Estimated by a model fitted to DFT

α-Al2O3, As_Al substitutional defect in the first coordination shell of C occupying one O site by ML-estimated HSE06 => energy released by the reaction As_Al(0) + C_O(-1) → As_Al–C_O(-1) 2.03 eV
bixbyite Sc2O3, vacancy of Sc next to a vacancy of Sc by surrogate HSE06 => complex binding energy for total charge -3 1.05 eV
zinc-blende GaAs (F-43m), C_As substitution paired with Fe replacing a Ga atom by ML-predicted HSE06 => neutral binding energy 0.05 eV
wurtzite GaN (P63mc), Y on Ga's site next to interstitial Co by ML-HSE06 => stabilization energy of the pair in Y_Ga(0) + Co_i(+1) → Y_Ga–Co_i(+1) 0.23 eV
diamond cubic Si (Fd-3m), gallium on the silicon site paired with palladium substituting for silicon by ML-predicted HSE06 => energy gain upon Ga_Si(-1) + Pd_Si(+1) → Ga_Si–Pd_Si(0) 0.8 eV
monoclinic HfO2, nearest-neighbor pair of interstitial iron and substitutional selenium on the oxygen sublattice by ML-estimated HSE06 => E_B (neutral) 0.45 eV
quartz-type GeO2, nearest-neighbour pair of the Be-on-Ge substitution and a single As atom replacing O by ML-estimated HSE06 => binding energy (positive if they attract) (As_O(0) + Be_Ge(-1) → As_O–Be_Ge(-1)) 2.92 eV
2H-WS2 (P63/mmc), F on the S site paired with Ta substituting for W by surrogate HSE06 => fixed-charge binding energy (q = 0) 0.96 eV